SrCr2P4O14 (P1); ML-r2SCAN+U; separation between the lowest conduction band and the next one of the same spin 0.09 eV
SnCrFrCl6 (P312); ML-r2SCAN+U+rVV10; separation between the lowest conduction band and the next one of the same spin 0.03 eV
Ru3In4CrO12 (P2_1/c); ML-r2SCAN+U; separation between the lowest conduction band and the next one of the same spin 0.02 eV
Cu2Co2YCa2O9 (I-4); ML-r2SCAN+U; separation between the lowest conduction band and the next one of the same spin 0.20 eV